Formula	Symmetry	Method	rms Fermi velocity ⟨v_F²⟩^(1/2) [×10⁵ m/s]
Au6YSrSi4	Pmmm, #47	ML-r2SCAN	6.5